Output of a DFT surrogate for real and hypothetical materials (not simulated directly):

1. a-Hf0.7Sn0.3O1.71N0.19/ML WS2 insulator-semiconductor interface: ML-r²SCAN with hybrid band edges (remark: a learned potential made the glass; this method failed a lab check) electron barrier 0.67 eV
2. a-AlO0.6N0.6/SiGe insulator-semiconductor interface: ML-r²SCAN with hybrid band edges (remark: a learned potential made the glass; this method failed a lab check) electron barrier 1.49 eV
3. a-Zr0.7Sb0.3O2.15/4H-SiC insulator-semiconductor interface: ML-r²SCAN with hybrid band edges (remark: a learned potential made the glass; this method failed a lab check) electron barrier 0.17 eV
4. a-Sc0.6Zr0.4O1.46N0.16/Ge7Sn insulator-semiconductor interface: ML-r²SCAN with hybrid band edges (remark: a learned potential made the glass; this method failed a lab check) electron barrier 2.61 eV